All results below come from a machine-learned surrogate that estimates what the named method would give; none is a calculation or measurement. Some random noise has been added.

Estimated defect binding energy (pair and separate parts all uncharged, positive means bound) for the nearest-neighbour configuration of the Si-on-Sb substitution and Sr occupying one Ga site in zinc-blende GaSb (ML-predicted HSE06): about 0.39 eV.
Question: For the nearest-neighbour configuration of the Ca-on-Zn substitution and the Te_O substitutional defect in InGaZnO4, what is the complex binding energy (sum of the two neutral formation energies minus that of the neutral pair) in ML-predicted HSE06? Answer: about -0.1 eV.
For the pair binding strength (energy by which the neutral pair lies below its separate neutral constituents) for a defect pair in fluorite CeO2 with interstitial N next to the Sb_O substitutional defect, the ML-predicted HSE06 value is 0.9 eV.
Method: ML-predicted HSE06; property: pair binding energy (energy of the isolated neutral defects minus that of the neutral pair); structure: C occupying one P site and Zr substituting for Ga side by side in zinc-blende GaP; value: 2.51 eV.
As for the nearest-neighbour pair of an extra Fe atom between lattice sites and the S_O substitutional defect in rock-salt MgO (remark: all defects neutral), the pairwise binding energy with ML-predicted HSE06 comes out at 1.1 eV.
For a system consisting of the first-neighbour pair formed by Se occupying one O site and the Ru_i defect in La2O3, the ML-predicted HSE06 pair dissociation energy (energy needed to split the neutral pair into isolated neutral defects) is about -0.4 eV.
We consider the H-on-O substitution next to the Nb_Ce substitutional defect in CeO2 (Fm-3m), for which the ML-predicted HSE06 association energy (energy released on pairing, with all species neutral) is 2.2 eV.
As for a pair of adjacent defects in Y2O3 comprising B occupying one Y site and F substituting for O (remark: all defects neutral), the binding energy with ML-predicted HSE06 comes out at 1.8 eV.
Entry for one As atom in place of a host Ti atom directly beside a single Zn atom replacing Ti in SrTiO3: ML-predicted HSE06 binding energy (neutral pair relative to its separate neutral parts, positive if bound) = 3.7 eV.
Modelling substitutional C on the Si site immediately neighbouring the Ta_i defect in Si3N4 with ML-predicted HSE06, one finds that the neutral-pair binding energy (positive when the pair is more stable than its separate neutral parts) is about 2.9 eV.
Density functional theory with ML-predicted HSE06 puts the neutral-pair binding energy (positive when the pair is more stable than its separate neutral parts) for substitutional F on the N site directly beside the Ti_i defect in GaN (P63mc) at 0.66 eV.
Applied to a complex of the Ru_i defect and substitutional Pd on the Ge site at nearest-neighbour separation in rutile GeO2 (remark: all defects neutral), ML-predicted HSE06 gives the defect-pair binding energy as 3.2 eV.
The pairing energy (isolated neutral defects minus neutral pair, positive if bound) for F at an interstitial site paired with Bi at a site normally held by As at nearest-neighbour distance in BAs (F-43m), according to ML-predicted HSE06, is 0.7 eV.
The ML-predicted HSE06 binding energy (energy released when two neutral defects form a neutral pair) for the 1NN complex of an extra Pd atom on the monolayer with one F atom adsorbed on the sheet in monolayer MoSe2 is about 1.9 eV.
With exchange and correlation described by ML-predicted HSE06, the binding energy (cost of moving the two defects far apart, all species neutral) for the Cu interstitial directly beside an extra vanadium atom between lattice sites in GaN is 1.4 eV.
Using ML-predicted HSE06, we find that the neutral-pair binding energy for a single Al interstitial directly beside an extra Na atom between lattice sites in zinc-blende BAs is 0.4 eV.
This section concerns one Ti atom in an interstitial position in the first coordination shell of a single Pt atom replacing Zr in HfZrO4, whose binding energy (cost of moving the two defects far apart, all species neutral) in ML-predicted HSE06 is about 7.0 eV.
